ML estimates for known or invented materials (not simulated directly):

We ran ML-r²SCAN+rVV10 shifted to the HSE06 gap on NdCeH2I4 (P-6m2) and found that its threshold energy for direct absorption of 10 per micrometer is 5.28 eV.
We ran ML-r²SCAN shifted to the HSE06 gap on ordered ZnSn$_{0.5}$Si$_{0.5}$As$_2$ (I$\bar{4}$2m, no. 121) and found that its threshold energy for direct absorption of 10 per micrometer is 1.99 eV.
We ran ML-r²SCAN+rVV10 shifted to the HSE06 gap on Lu$_2$OI$_3$ (C2/m, no. 12) and found that its threshold energy for direct absorption of 10 per micrometer is 1.83 eV.
When CsNa$_2$BiCl$_6$ (R3, no. 146) is calculated with ML-r²SCAN+rVV10 shifted to the HSE06 gap, the threshold energy for direct absorption of 10 per micrometer is 5.00 eV.
We ran ML-r²SCAN shifted to the HSE06 gap on O$_2$NH (Fd$\bar{3}$m, no. 227) and found that its threshold energy for direct absorption of 10 per micrometer is 6.29 eV.
We ran ML-r²SCAN shifted to the HSE06 gap on MgBO$_2$F (Cmc2$_1$, no. 36) and found that its threshold energy for direct absorption of 10 per micrometer is 9.16 eV.
We ran ML-r²SCAN+U shifted to the HSE06 gap on NaTaBi$_2$B$_2$O$_9$ (C2, no. 5) and found that its threshold energy for direct absorption of 10 per micrometer is 5.23 eV.
When Ba$_8$Ga$_4$Cl$_3$O$_{12}$F (P$\bar{1}$, no. 2) is calculated with ML-r²SCAN+U shifted to the HSE06 gap, the threshold energy for direct absorption of 10 per micrometer is 6.14 eV.
We ran ML-r²SCAN shifted to the HSE06 gap on Cs$_3$Be$_4$F$_{11}$ (P1, no. 1) and found that its threshold energy for direct absorption of 10 per micrometer is 10.33 eV.
We ran ML-r²SCAN+U+rVV10 shifted to the HSE06 gap on Cs$_2$NaSbBr$_6$ (Fm$\bar{3}$m, no. 225) and found that its threshold energy for direct absorption of 10 per micrometer is 3.65 eV.
When KFe(TeO$_4$)$_2$ (C2/m, no. 12) is calculated with ML-r²SCAN+U shifted to the HSE06 gap, the threshold energy for direct absorption of 10 per micrometer is 4.09 eV.
When Pr$_8$H$_3$Br$_8$N$_4$F (P2$_1$/c, no. 14) is calculated with ML-r²SCAN shifted to the HSE06 gap, the threshold energy for direct absorption of 10 per micrometer is 4.15 eV.
When InGaSeSI2 (P21212) is calculated with ML-r²SCAN+rVV10 shifted to the HSE06 gap, the threshold energy for direct absorption of 10 per micrometer is 3.50 eV.
We ran ML-r²SCAN+U shifted to the HSE06 gap on ordered Mg$_{0.5}$Zn$_{0.5}$VO$_3$ (Cm, no. 8) and found that its threshold energy for direct absorption of 10 per micrometer is 4.18 eV.
We ran ML-r²SCAN shifted to the HSE06 gap on KCs$_2$ZnF$_5$ (Immm, no. 71) and found that its threshold energy for direct absorption of 10 per micrometer is 8.59 eV.
When Rb$_4$Ir$_2$Se$_9$ (C2/c, no. 15) is calculated with ML-r²SCAN+rVV10 shifted to the HSE06 gap, the threshold energy for direct absorption of 10 per micrometer is 1.96 eV.